Surrogate-model predictions

{"compound": "NiAl(110) bonded to Pd₂Si(0001)", "method": "surrogate r²SCAN+rVV10", "remark": "this method has passed no lab check, and failed one on pairs that react", "ideal work of separation (W_sep) [J m-2]": 2.97}
{"compound": "I41md NbP(001) on Pm-3m NdCd(110)", "method": "surrogate r²SCAN+rVV10", "separation work [J m-2]": 2.99}
{"compound": "TbMg(100)/Ca₃WO₆(010)", "method": "surrogate r²SCAN+rVV10", "remark": "this method failed a lab check: work of separation", "separation work [J m-2]": 2.28}
{"compound": "YMg(111)/CdTe(111)A", "method": "surrogate r²SCAN+rVV10", "remark": "this method failed a lab check: work of separation", "separation work [J m-2]": 1.93}
{"compound": "Cu(001) bonded to MoB₂(101̄4)", "method": "surrogate r²SCAN+rVV10", "remark": "this method has passed no lab check, and failed one on pairs that react", "ideal work of separation (W_sep) [J m-2]": 3.19}
{"compound": "CoSn₂(110)/YP(100)", "method": "surrogate r²SCAN+rVV10", "separation work [J m-2]": 1.1}
{"compound": "Fd-3m LaMg2(111) on P42/nmc ZrO2(101)", "method": "surrogate r²SCAN+rVV10", "remark": "this method failed a lab check: work of separation", "separation work [J m-2]": 1.43}
{"compound": "Pbam Ru5Si3(100) on Fm-3m Al(110)", "method": "surrogate r²SCAN+rVV10", "separation work [J m-2]": 4.08}
{"compound": "Ti₃AlC(110)/BiOI(001)", "method": "surrogate r²SCAN+rVV10", "remark": "this method failed a lab check: work of separation", "separation work [J m-2]": 1.29}
{"compound": "RhTe(101̄0)/cubic TaN(100)", "method": "surrogate r²SCAN+rVV10", "separation work [J m-2]": 1.27}
{"compound": "BaPd(010)/RbTmS₂(101̄4)", "method": "surrogate r²SCAN+rVV10", "remark": "this method failed a lab check: work of separation", "separation work [J m-2]": 0.79}
{"compound": "CaTi₂O₄(010)/BaPd(111)", "method": "surrogate r²SCAN+rVV10", "separation work [J m-2]": 1.48}
{"compound": "MnPd(001)/ZrW₂(100)", "method": "surrogate r²SCAN+rVV10", "separation work [J m-2]": 4.51}
{"compound": "Os(0001) bonded to Ta₂O₅(100)", "method": "surrogate r²SCAN+rVV10", "remark": "this method failed a lab check: a work of adhesion's change between two substrates", "ideal work of separation (W_sep) [J m-2]": 1.3}
{"compound": "LaGa₂(101̄2)/hexagonal BN(0001)", "method": "surrogate r²SCAN+rVV10", "remark": "this method failed a lab check: work of separation", "separation work [J m-2]": 0.47}
{"compound": "P63/mmc ScTe(10-10) on Cmcm YGe(001)", "method": "surrogate r²SCAN+rVV10", "separation work [J m-2]": 0.71}
{"compound": "MgCu₂(111)/AlPO₄(0001)", "method": "surrogate r²SCAN+rVV10", "remark": "this method failed a lab check: work of separation", "separation work [J m-2]": 2.2}
{"compound": "C2/c VS4(11-1) on Pnma SnSe(100)", "method": "surrogate r²SCAN+rVV10", "separation work [J m-2]": 0.32}
{"compound": "Sn(100) bonded to LaAlO₃(101̄4)", "method": "surrogate r²SCAN+rVV10", "remark": "this method failed a lab check: a work of adhesion's change between two substrates", "ideal work of separation (W_sep) [J m-2]": 0.74}
{"compound": "V₃Si(100)/Pt₂Ge(101̄1)", "method": "surrogate r²SCAN+rVV10", "separation work [J m-2]": 4.49}
{"compound": "RuB₂(100)/Pd₅B₂(100)", "method": "surrogate r²SCAN+rVV10", "separation work [J m-2]": 3.41}
{"compound": "Sc(0001) bonded to Nb-terminated Nb₂AlC(0001)", "method": "surrogate r²SCAN+rVV10", "remark": "this method has passed no lab check, and failed one on pairs that react", "ideal work of separation (W_sep) [J m-2]": 4.01}
{"compound": "YPt₃(100)/SrGa₄(112)", "method": "surrogate r²SCAN+rVV10", "separation work [J m-2]": 3.5}
{"compound": "Nb₅Ge₃(110)/NiB(010)", "method": "surrogate r²SCAN+rVV10", "separation work [J m-2]": 3.41}